Properties predicted by machine learning (not first-principles results):

With ML-r2SCAN+U, we obtain for Gd and Si on each other's sites in GdSiO3 in Pnma (charge: 0) a defect formation energy E_form of a closely spaced antisite pair of 4.79 eV.